# Approximate values from a learned model for possibly hypothetical materials (not simulated directly)

1. orthorhombic BaIrH₅ [Pna2₁, #33]: ML-DFT-r2SCAN valence-band hole effective mass 5.2 m0
2. monoclinic Tl₃PuF₇ [Cm, #8]: ML-DFT-r2SCAN valence-band hole effective mass 8.4 m0
3. orthorhombic La₂Al₄O₉ [Pbam, #55]: ML-DFT-r2SCAN valence-band hole effective mass 5.6 m0
4. monoclinic C₄H₈B₈N₂ [C2/c, #15]: ML-r2SCAN+rVV10 valence-band hole effective mass 6.0 m0
5. NaCaBe2(AlO3)2F [Cc]: ML-DFT-r2SCAN valence-band hole effective mass 4.0 m0
6. rhombohedral Co₂BPSe₆ [R3, #146]: ML-r2SCAN+rVV10 valence-band hole effective mass 1.28 m0
7. orthorhombic In₂Mo₃S₁₂ [Pbcn, #60]: ML-DFT-r2SCAN valence-band hole effective mass 3.7 m0
8. orthorhombic Ca₂AlF₇ [Pmm2, #25]: ML-r2SCAN+rVV10 valence-band hole effective mass 10.3 m0
9. monoclinic CaBiO₂F [P2₁/m, #11]: ML-DFT-r2SCAN valence-band hole effective mass 1.59 m0
10. tetragonal Pb₅GeS₆ [P4mm, #99]: ML-r2SCAN+rVV10 valence-band hole effective mass 0.171 m0
11. C4H10N10O8P2Zn3 [C2/c]: ML-r2SCAN+rVV10 valence-band hole effective mass 7.0 m0
12. orthorhombic Mn₂HfWO₈ [Cmmm, #65]: ML-r2SCAN+U valence-band hole effective mass 1.89 m0
13. triclinic C₂₈H₁₄F₁₀N₄ [P1̄, #2]: ML-r2SCAN+rVV10 valence-band hole effective mass 7.1 m0
14. tetragonal Na₇O₂I₂F [I4/mmm, #139]: ML-DFT-r2SCAN valence-band hole effective mass 6.0 m0
15. orthorhombic RbCuSe₄ [P2₁2₁2₁, #19]: ML-r2SCAN+rVV10 valence-band hole effective mass 2.96 m0
16. monoclinic Ba₂₀Ti₁₁TaO₄₈ [Pm, #6]: ML-DFT-r2SCAN valence-band hole effective mass 7.3 m0
17. NaLiCa4Br10 [Cmcm]: ML-r2SCAN+rVV10 valence-band hole effective mass 3.04 m0
18. BaSrP4H8O12 [P-1]: ML-r2SCAN+rVV10 valence-band hole effective mass 12.4 m0
19. triclinic Si₁₃H₁₇PO₂S [P1̄, #2]: ML-r2SCAN+rVV10 valence-band hole effective mass 4.6 m0
20. KGe3TaO9 [P-6c2]: ML-DFT-r2SCAN valence-band hole effective mass 4.1 m0
21. AgHg2YBr6 [P-3m1]: ML-r2SCAN+rVV10 valence-band hole effective mass 1.67 m0
22. triclinic C₈H₉N₃O₂S₂ [P1̄, #2]: ML-r2SCAN+rVV10 valence-band hole effective mass 6.7 m0
23. Tl6SrBr8 [R-3]: ML-r2SCAN+rVV10 valence-band hole effective mass 2.18 m0
24. monoclinic BiB₃O₆ [C2, #5]: ML-DFT-r2SCAN valence-band hole effective mass 1.99 m0